Machine-learning estimates for known or invented materials (not calculations).

ML-r²SCAN+rVV10 with HSE06 band edges predicts that 1L BiOCl on a Cd(0001) electrode (remark: this method failed a lab check) has an n-type Schottky barrier of -0.4 eV.